* KNa₄SbO₅ (space group #49): ML-HSE06 hybrid DFT (remark: without LO-TO splitting) top zone-centre optical mode 692 cm⁻¹
* Ti2Ni2GaSb (space group I-42d), at 300 K: ML-r2SCAN meta-GGA lattice thermal conductivity κl in the absence of isotopic disorder 14.4 W/mK